Rough figures, taken from calculations and perturbed at random

approximate HSE06 predicts that a complex of interstitial O and interstitial O in monoclinic HfO2 (remark: O_i–O_i(0) is lower with its parts further apart) has a charge-neutral pair binding energy of -0.03 eV.